Formula	Method	Remark	Conduction band offset (CBO, barrier for electrons) [eV]
GaN/a-Lu$_{2}$Mg$_{2}$O$_{5}$ interface	ML-r2SCAN with hybrid band edges	a learned potential made the glass; this method failed a lab check	1.15
amorphous Hf0.7La0.3O1.85 on In2AsP	ML-r2SCAN with hybrid band edges	a learned potential made the glass; this method failed a lab check	3.04
GaN/a-Sc$_{0.8}$Mg$_{0.2}$O$_{1.4}$ interface	ML-r2SCAN with hybrid band edges	a learned potential made the glass; this method failed a lab check	1.70
GaN/a-C$_{0.6}$Zr$_{0.4}$O$_{1.71}$N$_{0.19}$ interface	ML-r2SCAN with hybrid band edges	a learned potential made the glass; this method failed a lab check	2.12